HfGaScO5 (space group C2/c, monoclinic) | ML-DFT-r2SCAN (remark: without LO-TO splitting) | top optical phonon: 795 cm-1
Ga16Be15AsSb32 (space group P-4, tetragonal) | ML-DFT-r2SCAN | shear modulus: 33 GPa